Machine-learning estimates, not calculations

| Formula | Symmetry | System | Functional | Result |
|---|---|---|---|---|
| hexagonal GeO2 | - | C on the O sublattice and substitutional Mg on the Ge site on neighbouring sites | ML-HSE06 | binding energy (positive if they attract) (C_O(+2) + Mg_Ge(-1) → C_O–Mg_Ge(+1)) 4.99 eV |
| monoclinic ZrO2 | - | Cl_O-C_i pair | estimated HSE06 | binding energy (positive if they attract) (between neutral defects) 1.76 eV |
| 2H-MoS2 | - | arsenic atom occupying a sulfur site paired with a lithium atom at an interstitial site | ML-predicted HSE06 | complex binding energy with E_F at the valence band's top 0.2 eV |
| bulk hexagonal BN | - | Hf on B's site next to Zr on B's site | ML-HSE06 | binding energy (positive if they attract) (Hf_B(0) + Zr_B(0) → Hf_B–Zr_B(0)) 1.79 eV |
| zinc-blende GaAs | - | 1NN complex of Sc on the Ga sublattice with Zn on the Ga sublattice | estimated HSE06 | neutral-state association energy 0.01 eV |
| wurtzite GaN | - | interstitial Cr next to interstitial Cr | surrogate HSE06 | binding energy with pair and constituents neutral 1.35 eV |
| crystalline InGaZnO4, with Ga and Zn ordered in rows | - | complex of Ag substituting for In and Al replacing a Ga atom | estimated HSE06 | complex binding energy, Ag_In(-1) + Al_Ga(0) → Ag_In–Al_Ga(-1) 0.09 eV |
| zinc-blende SiGe | - | nearest-neighbor pair of interstitial N and a F_i interstitial, an ordered alloy | estimated HSE06 | neutral binding energy 1.58 eV |
| bixbyite Y2O3 | - | Cd_Y-W_Y pair | surrogate HSE06 | binding energy (Fermi level at the conduction band's bottom) -0.16 eV |
| CuAu-type InGaAs2 | - | single Zn atom replacing In immediately neighbouring one Ta atom in place of a host Ga atom, an ordered alloy | ML-predicted HSE06 | binding energy (Fermi level at the valence band's top) 0.53 eV |
| β-Ga2O3 | - | La on Ga's site next to interstitial H | ML-HSE06 | reaction energy gain for La_Ga(+1) + H_i(+1) → La_Ga–H_i(+2) -0.06 eV |
| HfZrO4 | Pc | B_Hf-S_O pair, an ordered alloy | ML-predicted HSE06 | fixed-charge binding energy (q = +1) 2.8 eV |
| 4H-SiC | - | tin at a silicon site beside oxygen in place of one carbon atom | ML-predicted HSE06 | binding energy (positive if they attract) (Fermi level at the conduction band's bottom) 1.14 eV |
| diamond cubic Si | Fd-3m | S at a Si site paired with a Cr_i interstitial | ML-HSE06 | complex binding energy for total charge 0 1.4 eV |
| orthorhombic Si2N2O | - | one H atom in an interstitial position adjacent to In on the Si sublattice | ML-HSE06 | reaction energy gain for In_Si(0) + H_i(+1) → In_Si–H_i(+1) 0.58 eV |
| rhombohedral LaAlO3 | R-3c | N on the O site paired with Si at an Al site | ML-estimated HSE06 | binding energy associated with N_O(-1) + Si_Al(+1) → N_O–Si_Al(0) 0.48 eV |
| MgO | Fm-3m | H_i defect with the S_O substitutional defect as its nearest neighbour | ML-estimated HSE06 | binding energy at E_F = mid-gap 0.61 eV |
| wurtzite AlN | - | Ba occupying one Al site next to an extra H atom between lattice sites | estimated HSE06 | Fermi-level-dependent binding energy at the conduction band's bottom -0.18 eV |
| romarchite (SnO) | - | Na_i defect in the first coordination shell of the P_Sn substitutional defect | ML-predicted HSE06 | binding energy at E_F = mid-gap 0.26 eV |
| wurtzite BeO | - | Fe in place of one Be atom next to a Na atom occupying a Be site | estimated HSE06 | binding energy (positive if they attract) (Fe_Be(+1) + Na_Be(0) → Fe_Be–Na_Be(+1)) 1.01 eV |
| hafnon, HfSiO4 | - | interstitial fluorine beside an aluminum atom occupying a silicon site | surrogate HSE06 | fixed-charge binding energy (q = -1) 0.48 eV |
| anatase TiO2 | - | I at a site normally held by O directly beside the Se_O substitutional defect | ML-estimated HSE06 | binding energy (positive if they attract) (between neutral defects) 0.06 eV |
| α-quartz SiO2 | - | single Si vacancy directly beside the H interstitial | ML-HSE06 | equilibrium binding energy at the conduction band's bottom -0.06 eV |
| monoclinic HfO2 | - | interstitial Li beside an Y atom occupying a Hf site | estimated HSE06 | binding energy of the pair in charge state +1 0.13 eV |
| bixbyite In2O3 | - | Y on the In sublattice directly beside substitutional Zn on the In site | surrogate HSE06 | neutral binding energy 0.16 eV |
| hexagonal La2O3 | P-3m1 | C on La's site next to Sr on La's site | ML-estimated HSE06 | binding energy for all-neutral constituents 4.68 eV |
| zinc-blende ZnTe | - | single C interstitial as a nearest neighbour of the Ti-on-Zn substitution | ML-estimated HSE06 | E_B (neutral) 0.79 eV |
| α-Al2O3 | - | C_Al substitution paired with a Sc_Al substitution | ML-estimated HSE06 | complex binding energy, C_Al(+1) + Sc_Al(0) → C_Al–Sc_Al(+1) 0.57 eV |
| CaF2 | Fm-3m | interstitial chromium beside the fluorine vacancy | surrogate HSE06 | energy released by the reaction v_F(+1) + Cr_i(0) → v_F–Cr_i(+1) 1 eV |
| zinc-blende CdTe | F-43m | I replacing a Te atom beside a Ge_Cd substitution | ML-HSE06 | neutral complex dissociation energy 0.45 eV |
| zinc-blende ZnS | - | Ca on Zn's site next to Zr on Zn's site | surrogate HSE06 | binding energy (positive if they attract) (between neutral defects) 0.14 eV |
| β-Si3N4 | - | extra, interstitial H atom beside a Sr atom occupying a Si site | estimated HSE06 | binding energy (positive if they attract) (Sr_Si(-2) + H_i(+1) → Sr_Si–H_i(-1)) 2.57 eV |